tetragonal Cu5FeGa2Te4S5 (P4_32_12), neutral sulfur-site vacancy, S-rich regime; ML-r2SCAN+rVV10; energy of formation 2.5 eV
AgScO2 (R-3m), neutral Ag vacancy, Ag-rich; ML-r2SCAN meta-GGA; energy of formation 1.7 eV